Estimated by a model fitted to DFT

hexagonal La2O3 [P-3m1], H_i defect with the Cl-on-O substitution as its nearest neighbour by estimated HSE06 → binding energy (positive if they attract) (Fermi level at mid-gap) 0.15 eV
alpha-Al2O3, complex of Be occupying one Al site and one N atom in place of a host O atom at nearest-neighbour separation by ML-HSE06 → pair binding energy (Be_Al(-1) + N_O(-1) → Be_Al–N_O(-2)) -0.74 eV
4H-SiC, As_C-B_Si complex by ML-HSE06 → binding energy of the neutral pair 4.42 eV
germanium, Be in place of one Ge atom next to interstitial H by ML-HSE06 → binding energy (positive if they attract) (Be_Ge(-2) + H_i(+1) → Be_Ge–H_i(-1)) 1.12 eV
polar orthorhombic HfO2, As on Hf's site next to interstitial H by surrogate HSE06 → pair binding energy at total charge +2 0.31 eV
beta-Si3N4, Ba on Si's site next to C on Si's site by ML-predicted HSE06 → fixed-charge binding energy for Ba_Si(0) + C_Si(0) → Ba_Si–C_Si(0) 2.15 eV
zinc-blende GaSb [F-43m], Ga on the Sb sublattice and one O atom in place of a host Sb atom on neighbouring sites by ML-HSE06 → reaction energy gain for Ga_Sb(-2) + O_Sb(-1) → Ga_Sb–O_Sb(-3) -0.02 eV
bixbyite In2O3, complex of an extra Cu atom between lattice sites and one C atom in place of a host O atom at nearest-neighbour separation by surrogate HSE06 → binding energy (positive if they attract) (Fermi level at the conduction band's bottom) 1.17 eV
cubic BAs, Ba-on-B substitution in the first coordination shell of the Fe_B substitutional defect by ML-predicted HSE06 → reaction energy gain for Ba_B(-1) + Fe_B(-1) → Ba_B–Fe_B(-2) -0.18 eV
HfZrO4 [Pc], interstitial Mn atom next to a single In atom replacing Zr, an ordered alloy by ML-estimated HSE06 → charge-neutral pair binding energy 3.35 eV
rutile SnO2, In on Sn's site next to Mg on Sn's site by surrogate HSE06 → binding energy with pair and constituents neutral 1.04 eV
wurtzite GaN, S on N's site next to Y on Ga's site by surrogate HSE06 → equilibrium binding energy at the conduction band's bottom -0.15 eV
zinc-blende InP [F-43m], nearest-neighbor pair of P substituting for In and Ca on the In site by ML-estimated HSE06 → association energy for Ca_In(-1) + P_In(+1) → Ca_In–P_In(0) 0.51 eV
cubic GaAs, complex of the Ca_Ga substitutional defect and a single Cu atom replacing Ga at nearest-neighbour separation by surrogate HSE06 → binding energy (attraction positive) for Ca_Ga(-1) + Cu_Ga(0) + h⁺ → Ca_Ga–Cu_Ga(0) 0.26 eV
cubic BN, vacant B site and Hf at a site normally held by B side by side by surrogate HSE06 → binding energy in the neutral charge state 5.85 eV
zirconium orthosilicate [I4$_{1}$/amd, #141], pair made of an interstitial vanadium atom and La at the Si position by surrogate hybrid DFT (HSE06) → binding energy E$_{b}$ ((La$_\text{Si}$–vanadium$_\text{i}$)$^{+2}$ from La$_\text{Si}^{-1}$ + vanadium$_\text{i}^{+3}$, positive = bound) 1.85 eV
α-quartz SiO2 [P3221], one Fe atom in an interstitial position next to a single K interstitial by ML-HSE06 → Fermi-level-dependent binding energy at the valence band's top -1.48 eV
CuAu-I ordered InGaAs2 [P-4m2], Ti-on-In substitution in the first coordination shell of interstitial Ni, an ordered alloy by surrogate HSE06 → binding energy (positive if they attract) (Ti_In(+1) + Ni_i(0) → Ti_In–Ni_i(+1)) 0.12 eV
β-Ga2O3, Be_Ga-F_i complex by ML-HSE06 → binding energy (Fermi level at the conduction band's bottom) -0.2 eV
rhombohedral LaAlO3, 1NN complex of Hf substituting for La with Zr substituting for La by ML-predicted HSE06 → binding energy (positive if they attract) (Fermi level at mid-gap) 0.11 eV
2H-MoS2 [P63/mmc], complex of an extra K atom between lattice sites and a single As atom replacing Mo at nearest-neighbour separation by ML-HSE06 → charge-conserving binding energy for As_Mo(-1) + K_i(+1) → As_Mo–K_i(0) 0.66 eV
rutile TiO2, niobium on the titanium site next to an iron interstitial by ML-HSE06 → pair binding energy at total charge +5 -0.09 eV
wurtzite AlN, single Sc atom replacing Al with Sr occupying one Al site as its nearest neighbour by estimated HSE06 → binding energy (positive if they attract) (Sc_Al(0) + Sr_Al(+1) → Sc_Al–Sr_Al(+1)) 0.1 eV
Si-I, Li interstitial next to an extra, interstitial Ni atom by ML-predicted HSE06 → energy gain upon Li_i(+1) + Ni_i(0) → Li_i–Ni_i(+1) 0.08 eV
ceria (CeO2), Sc_Ce-Te_O complex by ML-HSE06 → complex binding energy, Sc_Ce(-1) + Te_O(0) → Sc_Ce–Te_O(-1) 1.17 eV
wurtzite BeO, nearest-neighbour pair of Mg occupying one Be site and La occupying one Be site by surrogate HSE06 → binding energy (positive if they attract) (La_Be(-1) + Mg_Be(0) → La_Be–Mg_Be(-1)) 1.06 eV
zinc-blende CdTe, B on Cd's site next to P on Cd's site by ML-HSE06 → binding energy of the pair in charge state 0 0.47 eV
zinc-blende AlAs [F-43m], C on the As sublattice adjacent to Na substituting for Al by ML-estimated HSE06 → reaction energy gain for C_As(-1) + Na_Al(-1) → C_As–Na_Al(-2) 0 eV
InGaZnO4 (IGZO) [P2/m, monoclinic], pair made of germanium replacing gallium and the vanadium interstitial, an ordered alloy by ML-predicted HSE06 → pair binding energy (energy cost of separating the pair) for Ge_{Ga}^{•} + vanadium_{i}^{×} → (Ge_{Ga}–vanadium_{i})^{•} 0.08 eV
monoclinic ZrO2, Ni_Zr substitutional defect in the first coordination shell of Al on the Zr sublattice by estimated HSE06 → association energy for Al_Zr(0) + Ni_Zr(+1) → Al_Zr–Ni_Zr(+1) 0.97 eV
cubic diamond (C), carbon vacancy beside substitutional zinc on the carbon sublattice by ML-predicted HSE06 → binding energy (attraction positive) for Zn_C(0) + v_C(0) → Zn_C–v_C(0) 7.87 eV
hafnon, HfSiO4, La substituting for Hf adjacent to Re occupying one Si site by ML-estimated HSE06 → fixed-charge binding energy (q = 0) 0.52 eV